Estimates, from a fitted model

Columns: ML-estimated band gap [electron volts]; ML-estimated static dielectric constant; ML-estimated melting point [K]; ML-estimated Debye temperature [K]
Tl2SnI6: 1.6 15 626 103
Bi0.45Dy0.55AsS4: 1.6 21 1013 220
Ag2IrO3: 0.59 12 1244 225
GdHgCuTe3: 0.9 20 1145 157
GaV3.75Sb0.25Se8: 0.20 17 1376 281
CsSe: 2.0 6.8 890 123
NaPSe2O7: 5.1 8 791 340
CaAl2SeO3: 4.7 9 1763 445